Estimated by a model fitted to DFT

Hf3Si2(110) deposited on Na(110) was studied in ML-predicted r²SCAN+rVV10, where its work of separation equals 1.49 J/m².
Within ML-predicted r²SCAN+rVV10, P4/mmm TiAlN2(001) [rock salt (100)] on R-3m Ba2NF(10-14) (remark: this method failed a lab check: work of separation) is found to have a work of separation of 1.61 J/m².
Ru(10-10) deposited on CdP2(100) was studied in ML-predicted r²SCAN+rVV10 (remark: this method failed a lab check: work of separation), where its work of separation equals 2.58 J/m².
Within ML-predicted r²SCAN+rVV10, NbRu(111) deposited on Hf2S(0001) is found to have a work of separation of 4.68 J/m².
Within ML-predicted r²SCAN+rVV10, PdCu3(100) deposited on Ta2C(0001) is found to have a work of separation of 4.8 J/m².
Within ML-predicted r²SCAN+rVV10, YMg(110) deposited on Fe(100) is found to have a work of separation of 3.14 J/m².
Within ML-predicted r²SCAN+rVV10, Mg(0001) deposited on OsAl2(101) (remark: this method failed a lab check: work of separation) is found to have a work of separation of 2.38 J/m².
Within ML-predicted r²SCAN+rVV10, Ti(0001) on BeAl2O4(100) (olivine structure) (remark: this method failed a lab check: a work of adhesion's change between two substrates) is found to have a work of separation of 2.39 J/m².